ML-HSE06 hybrid DFT gives a Li atom occupying a Mg lattice site in cordierite (Al4Mg2Si5O18) (remark: further charges may be stable) an ε(0/1−) − E_v of 0.85 eV.
ML-r2SCAN+rVV10 predicts that MnNi2Bi (C2/m) has an estimated band gap of 0.00 eV.